Surrogate-model predictions

Q: What does ML-r2SCAN+rVV10 give for Pnma CsPbBr3(010) on I-42m Cu2CdGeSe4(001)?
A: The ideal work of separation (W_sep) is 0.35 J/m2.